These calculated values have been blurred a little, so none is exact.

[approximate HSE06] The charge-state transition level (0/−) under the CBM for a complex of Hf on the Al site and Ge on the Al site in aluminum nitride is 0.5 eV.
System: a complex of Sn on the Si site and F on the O site in quartz (silicon dioxide) (P3_221); functional: approximate HSE06; charge-state transition level (+/0) under the CBM: 3.61 eV.
Next is B on Si's site next to B on Si's site in beta-Si3N4 (P63/m) (remark: the host may rearrange around B_Si–B_Si(+1); the host may rearrange around B_Si–B_Si(0)), where approximate HSE06 puts the charge-state transition level (+/0) under the CBM at about 5.51 eV.
Density functional theory with approximate HSE06 puts the charge-state transition level (0/2−) under the CBM for a complex of the H interstitial and the H interstitial in aluminum nitride at about 1.12 eV.
At the approximate HSE06 level, the charge-state transition level (+/0) under the CBM for a vacancy of Si next to interstitial H in 3C-SiC (F-43m) (remark: v_Si–H_i(+1) can rearrange into a lower defect; v_Si–H_i can rearrange into a lower defect) is about 2.11 eV.
Modelling a complex of Y on the Zr site and Ta on the Hf site in HZO (Pc, chemically ordered alloy) (remark: some electrons of Ta_Hf–Y_Zr(-4) may be the host's own; some electrons of Ta_Hf–Y_Zr(-5) may be the host's own; Ta_Hf–Y_Zr(-5) may not be converged) with approximate HSE06, one finds that the charge-state transition level (4−/5−) under the CBM is 0.1 eV.
